| Crystal | Symmetry | System | Theory | Remark | Result |
|---|---|---|---|---|---|
| orthorhombic Sc9Zn12Ge2Ir12Pd2 | Cmmm | - | ML-r2SCAN | - | compression modulus 162 GPa |
| tetragonal ordered Mo0.4W0.6O3 | P41212 | - | ML-HSE06 | - | predicted electronic band gap 2.90 eV |
| tetragonal Nd6YGa | P4/mmm | - | ML-r2SCAN | - | compression modulus 36.5 GPa |
| MoTc2C2 | P-6m2 | neutral C vacancy, C-rich | ML-r2SCAN | - | defect formation enthalpy ΔH_f 1.73 eV |
| cubic BiAuTe | P213 | (100) slab | an ML model of the study of adsorption in HSE06+D4 (starting from r2SCAN's structures) | - | energy of adsorption of COOH from the D4-corrected HSE06 hybrid functional -0.31 eV |
| Mo alloyed with Ir (T = 400 K) | - | - | ML-r2SCAN | - | free energy of grain boundary segregation -1.31 eV |
| monoclinic CrVO4 | P2/c | (010) slab, from the bulk band edges | ML-HSE06 | - | valence band maximum below the vacuum level 7.44 eV |
| AgTaO3/K0.5Ag0.5NbO3 interface (substrate: PbHf0.75Sn0.25O3(001)) | - | - | an ML model of a dielectric-dependent hybrid + spin-orbit coupling | this method failed a lab check | conduction band offset E_c(K0.5Ag0.5NbO3) − E_c(AgTaO3) -0.72 eV |
| Pt3Si/Ge(001) stack | - | - | ML-r2SCAN with HSE06 band edges | this method failed a lab check | Schottky barrier to the conduction band 0.67 eV |
| orthorhombic IrSn2O6 | Ibam | - | ML-HSE06 | - | predicted electronic band gap 1.16 eV |
| triclinic TlV4AgW2O12 | P-1 | - | ML-r2SCAN+U | - | electron band mass 10.1 m_e |
| amorphous SiO2/HfO2 interface modified by an oxide layer of 75 at.% Nd and 25 at.% Nb on a cation basis | - | - | ML-r2SCAN | a learned potential made the glass; this method failed a lab check; the HfO2 is largely crystalline | threshold voltage shift -0.431 V |
| tetragonal BaCaPd4Si4 | P4/mmm | (001) slab | ML-r2SCAN | - | vacuum work function 1.43 eV |
| tetragonal MgPt4Si2 | P42/mnm | (211) slab | ML-r2SCAN | - | vacuum work function 4.84 eV |
| SiGe (43.75% Ge)/In0.125Al0.4375Ga0.4375As interface (substrate: InP(110)) | - | - | ML-HSE06 + spin-orbit coupling | this method failed a lab check | valence band offset E_v(Si0.5625Ge0.4375) − E_v(In0.125Al0.4375Ga0.4375As) 0.44 eV |
| rhombohedral Na3Cu3As2 | R-3m | C at the As position (C_As) | ML-DD-RSH-CAM | further charges may be stable | (0/-) CTL above the VBM 0.52 eV |
| amorphous SiAsSe (atomic ratio Si:As:Se = 18:37:45) | - | - | ML-r2SCAN with HSE06's shift | a learned potential made the glass; this method failed a lab check | predicted optical gap E_opt from Tauc extrapolation 1.72 eV |
| W/6H-SiC(000-1) stack | - | - | ML-r2SCAN with HSE06 band edges | this method failed a lab check | Schottky barrier to the conduction band 1.11 eV |
| monoclinic Pb3Se2I2 | C2/m | - | ML-HSE06 | - | predicted electronic band gap 1.75 eV |
| tetragonal ZnFe2F8 | P-4 | (101) slab, from the bulk band edges | ML-HSE06 | - | valence band maximum below the vacuum level 11.25 eV |
| Na2Mo2S7 | C2/c | (100) surface | ML-r2SCAN | - | valence band maximum below the vacuum level 5.69 eV |
| ScF3(110) (Pm-3m)/P2O5(100) (Pnma) stack | - | - | ML-r2SCAN+rVV10 | this method failed a lab check | ideal work of separation 0.48 J/m2 |
| monoclinic Ba2LaTaO6 | P21/c | - | ML-r2SCAN | - | ε(0) 38.9 |
| GeTe(11-20) (R3m) covered by PbSe(110) (Fm-3m) | - | - | ML-r2SCAN+rVV10 with HSE06 band edges | - | valence band offset E_v(PbSe) − E_v(GeTe) -0.43 eV |
| monoclinic Ni5Al6O14 | P2/m | - | ML-r2SCAN | - | electron band mass 9.5 m_e |
| Cs4PbO3 | P21 | - | ML-r2SCAN | - | heat of formation -1.33 eV per atom |
| InAlP (68.75% In)/In0.0625Ga0.9375As0.875P0.125 interface (substrate: GaAs(001)) | - | - | ML-HSE06 + spin-orbit coupling | this method failed a lab check | conduction band offset E_c(In0.0625Ga0.9375As0.875P0.125) − E_c(In0.6875Al0.3125P) -0.30 eV |
| hexagonal ZnAgSn | P-62m | neutral missing Zn atom (v_Zn), Zn-rich | ML-r2SCAN | - | defect formation enthalpy ΔH_f 0.06 eV |
| InSe(0001) (R3m) covered by HfO2(100) (P42/nmc) | - | - | ML-r2SCAN+rVV10 with HSE06 band edges | - | valence band offset E_v(HfO2) − E_v(InSe) -1.14 eV |
| C49-TiSi2/CdTe(110) stack | - | - | ML-r2SCAN | - | specific interface energy γ_i 0.98 J/m2 |
| SrHg(100) (Pm-3m) on BaS3(001) (P-421m) | - | - | ML-r2SCAN+rVV10 with HSE06 band edges | this method failed a lab check | Schottky barrier to the conduction band 0.36 eV |
| BaTiO3(11-20) (R3m) covered by Rb2Se(110) (Fm-3m) | - | - | ML-r2SCAN+rVV10 with HSE06 band edges | - | valence band offset E_v(Rb2Se) − E_v(BaTiO3) 1.73 eV |